Machine-learning estimates for materials that may not exist (not first-principles results):

Compound & Symmetry & Case & Functional & Remark & Result \\
\hline
InAs1−xSbx (x = 0.1875)/InP1−xSbx (x = 0.3125) heterojunction (substrate: InAs(001)) & - & - & ML-HSE06 + SOC & this method failed a lab check & valence band step from InP0.6875Sb0.3125 to InAs0.8125Sb0.1875 0.10 eV \\
melt-quenched amorphous Se4S & - & - & ML-r2SCAN+rVV10 & a learned potential made the glass & gravimetric density 3.77 g/cm^3 \\
rhombohedral Cs2Na4CdP2Te & R-3m & - & ML-r2SCAN & - & estimated electronic band gap 1.47 eV \\
rhombohedral CaAl2O(BO3)2 & R-3c & (0001)-oriented surface, from the bulk band edges & ML-HSE06 & - & VBM depth below vacuum 5.91 eV \\
orthorhombic Ba2Cu3O5 & Cmmm & migration of the barium vacancy, ion charge: 2, path: the easiest & ML-r2SCAN on a learned potential's paths & - & migration energy barrier 2.44 eV \\
tetragonal La2Ag2O2TeSe & P4mm & vacancy on the silver sublattice & ML-HSE06 & further charges may be stable & acceptor ionization energy (0/-) 0.00 eV \\
cubic Rb4PbNp3O12 & Im-3m & (110)-oriented surface, from the bulk band edges & ML-r2SCAN & - & VBM depth below vacuum 5.24 eV \\
CoPt3As2 & Imma & - & ML-r2SCAN & - & unscreened plasma frequency 3.41 eV \\
orthorhombic V4Mo3Pd & Pmmm & - & ML-r2SCAN & - & elastic shear modulus 81 GPa \\
Si0.1875Ge0.75Sn0.0625/Si0.71875Ge0.28125 on Si0.75Ge0.25(001) & - & - & ML-HSE06 + SOC & this method failed a lab check & conduction band step from Si0.1875Ge0.75Sn0.0625 to Si0.71875Ge0.28125 -0.19 eV \\
rhombohedral CdIn4As4Te & R3m & neutral vacancy on the tellurium sublattice, Te-rich & ML-r2SCAN+rVV10 & - & formation energy 2.03 eV \\
orthorhombic CaMgFe2O5 & Cmcm & - & ML-r2SCAN+U & - & estimated electronic band gap 2.14 eV \\
Al4Cu2O7 & C2/m & - & ML-HSE06 & - & high-frequency dielectric constant ε_∞ 3.69 \\
tetragonal Si31Ir16Rh2Au16 & I4/mmm & - & ML-r2SCAN & - & elastic shear modulus 55 GPa \\
orthorhombic SrMnOSe & Cmc21 & - & ML-r2SCAN and HSE06 & - & total (electronic + ionic) dielectric constant 9.4 \\
monoclinic KP4N7 & C2/c & (001)-oriented surface & ML-r2SCAN & - & surface energy σ 1.38 J m-2 \\
monoclinic Cs4Li3Pu2NiP4O19 & C2/c & - & ML-r2SCAN, quasi-harmonic to first order & - & r2SCAN-calculated average linear thermal expansivity at room temperature 13.9 ppm/°C \\
Tl2InGaSe4 & P4/nbm & temperature: 300 & ML-r2SCAN+rVV10 & - & isotopically pure average lattice thermal conductivity at room temperature (r2SCAN, BTE) 0.62 W/m-K \\
fcc Au & - & V in dilute solid solution & ML-r2SCAN & - & enthalpy of solution from the pure element -0.27 eV \\
Sr2MgAlN3 & P212121 & S on N's site & ML-r2SCAN with HSE06 band edges & further charges may be stable & (+/0) CTL above the VBM 3.14 eV \\
orthorhombic Ba2ScAlTe5 & Cmc21 & at a temperature of 300 K & ML-r2SCAN+rVV10 & - & isotopically pure κ_ph 1.43 W/m-K \\
Na2MnGeO4 & Pc & - & ML-r2SCAN+U and HSE06 & - & high-frequency dielectric constant ε_∞ 2.73 \\
cubic YSc3O6 & Ia-3 & yttrium-site zirconium & ML-HSE06 & further charges may be stable & (+/0) CTL above the VBM 4.97 eV \\
CaO (100)/InP (110) & - & - & ML-r2SCAN+rVV10 with HSE06 band edges & - & valence band step from InP to CaO -1.46 eV \\